Estimates, from a fitted model

ML-estimated elastic stiffness constant C44 [gigapascals]
Si0.024Al0.776Co6.32W0.88: 158
Zn2Ge: 39.9
CsBaH3: 7.0
O9Sb2Si3: 31.4
Sr(HO)2 [No. 164]: 11.8
Pb0.36In0.64Te: 16.6
Na3As2Br9: 7.7
CaMn4Ge8: 48.8